Estimates for ideal, clean interfaces

Calculations on a TiGe2 (001)/Cu (111) stack with estimated r2SCAN+rVV10 yield an ideal work of separation of 2.92 J m-2.
With estimated r2SCAN+rVV10, we obtain for Pmmn Cu3Ge(001) on I4/mmm BaO2(001) (remark: this method failed a lab check: work of separation) an ideal work of separation of 0.73 J m-2.
Calculations on a Sm (0001)/ZnSiAs2 (101) stack with estimated r2SCAN+rVV10 (remark: this method failed a lab check: work of separation) yield an ideal work of separation of 1.87 J m-2.
Calculations on Pm-3m TiTc(100) on I4/mcm Hf2Si(001) with estimated r2SCAN+rVV10 yield an ideal work of separation of 5.09 J m-2.
With estimated r2SCAN+rVV10, we obtain for a Ta3S2 (010)/Sc2Se3 (001) stack (remark: this method failed a lab check: work of separation) an ideal work of separation of 0.35 J m-2.
With estimated r2SCAN+rVV10, we obtain for a Ti3SiC2 (0001)/ScPt (111) stack an ideal work of separation of 3.72 J m-2.
Calculations on a Re (0001)/V (110) stack with estimated r2SCAN+rVV10 yield an ideal work of separation of 6.46 J m-2.
Calculations on W (110)/TaN (10−11) (ε-TaN type) with estimated r2SCAN+rVV10 (remark: this method has passed no lab check, and failed one on pairs that react) yield an ideal work of separation of 4.29 J m-2.
With estimated r2SCAN+rVV10, we obtain for an YCu5 (10-10)/BaBr2 (100) stack (remark: this method failed a lab check: work of separation) an ideal work of separation of 0.58 J m-2.
Calculations on a LuRh2 (111)/Ti3InN (111) stack with estimated r2SCAN+rVV10 yield an ideal work of separation of 4.95 J m-2.
Calculations on a Cu6Sn5 (110)/Sr2Si (001) stack with estimated r2SCAN+rVV10 (remark: this method failed a lab check: work of separation) yield an ideal work of separation of 1.61 J m-2.
Calculations on Pm-3m TmTl(110) on Fm-3m Th(100) with estimated r2SCAN+rVV10 yield an ideal work of separation of 2.02 J m-2.
With estimated r2SCAN+rVV10, we obtain for an YP (100)/Ba2SnO4 (001) stack (remark: this method failed a lab check: work of separation) an ideal work of separation of 1.29 J m-2.
Calculations on Fddd BaAu2P4(001) on R-3m Th3N4(0001) with estimated r2SCAN+rVV10 yield an ideal work of separation of 1.3 J m-2.
With estimated r2SCAN+rVV10, we obtain for a LuN (100)/cubic GaN (100) stack an ideal work of separation of 2.4 J m-2.
Calculations on Cmcm CaTi2O4(001) on I41md NbP(001) with estimated r2SCAN+rVV10 yield an ideal work of separation of 2.49 J m-2.
With estimated r2SCAN+rVV10, we obtain for a Zr5Te6 (10-11)/VB (010) stack an ideal work of separation of 2.33 J m-2.
With estimated r2SCAN+rVV10, we obtain for P6/mmm AlB2(10-12) on P-1 In4Sn3O12(01-1) (remark: this method failed a lab check: work of separation) an ideal work of separation of 2.09 J m-2.
With estimated r2SCAN+rVV10, we obtain for a CrB (111)/BaBr2 (101) stack (remark: this method failed a lab check: work of separation) an ideal work of separation of 0.5 J m-2.
With estimated r2SCAN+rVV10, we obtain for a Mo3Ga (110)/Pd (100) stack an ideal work of separation of 4.78 J m-2.
With estimated r2SCAN+rVV10, we obtain for P63/mmc Ti2GaN(10-10) on P63/mmc Ti2AlN(10-10) an ideal work of separation of 4.21 J m-2.
With estimated r2SCAN+rVV10, we obtain for an Y2BiO2 (103)/Mo2B (101) stack an ideal work of separation of 2.23 J m-2.
With estimated r2SCAN+rVV10, we obtain for an YOF (0001)/Y2Si2O7 (110) stack an ideal work of separation of 1.28 J m-2.
Calculations on Cmc21 BaZnF4(010) on P21/c SrBiO3(010) with estimated r2SCAN+rVV10 yield an ideal work of separation of 0.91 J m-2.